# Properties predicted by machine learning for materials that may not exist (not simulated directly)

[ML-r²SCAN] solid solution of gold in aluminum at a temperature of 450 K: free energy of segregation to grain boundaries = -0.5 eV
[ML-r²SCAN] amorphous Si55La38Y7 oxynitride with 19% N (remark: a learned potential made the glass): static dielectric constant = 14
[ML-r²SCAN] tetragonal AuMg in I4₁/a, neutral vacancy on the Mg sublattice (VMg), Mg-rich: formation energy = 1.6 eV
[ML-r²SCAN] NiPt5 in Amm2: estimated band gap = 0.0 eV
[ML-r²SCAN] tetragonal Bi₂CrZr₄ in I4/mcm: bulk modulus = 77 GPa
[ML-r2SCAN+U] monoclinic O₆Sr₂UZr in P2₁/c: hole mass = 11 m_e
[ML-RPBE] tetragonal MoN₂Zr (101) surface in P4/mmm: adsorption energy of O by RPBE = -1.2 eV
[ML-r2SCAN+rVV10] rhombohedral MoS₂(0001) on a hexagonal Hf₂S(0001) substrate, lattice match 4 (remark: this method failed a lab check): work of separation = 2.6 J/m²
[ML-r2SCAN and HSE06] triclinic I₃MnNiO₉ in P1̄: electronic permittivity = 3.9
[ML-r²SCAN] La2TaTi2PC2 in P1: plasma frequency = 2.3 eV
[ML-r2SCAN+rVV10 with HSE06 band edges] Fm-3m Au(111) on Fm-3m Li3Sb(100), fit 3 (remark: this method failed a lab check): electron barrier = 1.0 eV
[ML-DD-r2SCANH with spin-orbit coupling] trigonal CaIrO₆Pt in P3̄1c: estimated band gap = 1.5 eV
[ML-r2SCAN+rVV10] triclinic B₁₀Cl₂CuH₈N₂ in P1̄: electron effective mass = 5 electron masses
[ML-r²SCAN] Pd3Sc in I4/mcm, Sc and Pd on each other's sites, charge: 0: energy to exchange two nearby atoms = 1.8 eV
[ML-HSE] Ta2MoO6 in P42/mnm: electronic permittivity = 7.1
[ML-HSE06 + SOC] junction between GaAs₀.₀₆₂₅Sb₀.₉₃₇₅ and AlAs₀.₁₈₇₅Sb₀.₈₁₂₅ grown on InP(001) (remark: this method failed a lab check): electron barrier from the first layer into the second = 0.0 eV